MnGeVSe4 (Cm, no. 8)
functional: ML-r²SCAN
estimated Eg: 0.05 eV

intermetallic CrFeNiRh (Pmc21, no. 26)
functional: ML-r²SCAN
estimated Eg: 0.00 eV

BaSr2MnAs3 (Cmm2)
functional: ML-r²SCAN
estimated Eg: 0.00 eV

intermetallic Sc2PdNi (P4/mmm, no. 123)
functional: ML-r²SCAN
estimated Eg: 0.00 eV